ML-r2SCAN shifted to the HSE06 gap predicts that the silver dysprosium tin sulfide Ag2Dy2SnS6 (space group C2/m) has a n(589 nm) of 2.8.

ML-r2SCAN shifted to the HSE06 gap predicts that MgTi2Nb2ReO12 (space group P21/c) has a n(589 nm) of 2.8.

ML-r2SCAN+rVV10 shifted to the HSE06 gap gives Al3SbTe6 (space group P-31c) a n(589 nm) of 4.0.

ML-r2SCAN+rVV10 shifted to the HSE06 gap predicts that CH3Cl3Pb (space group Pnma) has a n(589 nm) of 1.9.

ML-r2SCAN shifted to the HSE06 gap + SOC predicts that the rubidium gold protactinium telluride RbAuPaTe3 (space group Cmcm) has a n(589 nm) of 3.1.

ML-r2SCAN+rVV10 shifted to the HSE06 gap gives Sr5P3H (space group P63/mcm) a n(589 nm) of 3.2.

ML-r2SCAN shifted to the HSE06 gap predicts that the bismuth gallium oxide Bi3GaO6 (space group Cmc21) has a n(589 nm) of 2.4.

ML-r2SCAN+rVV10 shifted to the HSE06 gap gives RbCdI2F (space group Cm) a n(589 nm) of 1.9.

ML-r2SCAN+U shifted to the HSE06 gap predicts that Li2CrFeCuHg3O8 (space group P-3m1) has a n(589 nm) of 2.5.

ML-r2SCAN shifted to the HSE06 gap gives PbAuAsO4 (space group P2/c) a n(589 nm) of 2.2.

ML-r2SCAN shifted to the HSE06 gap predicts that HgZr(PO4)2 (space group C2/m) has a n(589 nm) of 1.7.

ML-r2SCAN shifted to the HSE06 gap predicts that the calcium aluminum arsenide Ca3AlAs3 (space group Cmce) has a n(589 nm) of 3.3.

ML-r2SCAN+rVV10 shifted to the HSE06 gap predicts that Hg3Zn5Se8 (space group P-4) has a n(589 nm) of 3.0.

ML-r2SCAN+U shifted to the HSE06 gap gives the aluminum strontium tungsten fluoride AlSrWF8 (space group Pc) a n(589 nm) of 1.5.

an ML model of an independent-particle absorption spectrum (r2SCAN, shifted to HSE06's gap) gives the potassium lanthanum tungsten oxide KLaW2O8 (space group C2/m) a n(589 nm) of 2.1.

ML-r2SCAN shifted to the HSE06 gap predicts that K3ReO2(CSr)4 (space group P-1) has a n(589 nm) of 2.5.